{"compound": "TiIr/InAs(110) stack", "method": "ML-r2SCAN with HSE06 band edges", "remark": "this method failed a lab check", "electron injection barrier [eV]": -0.51}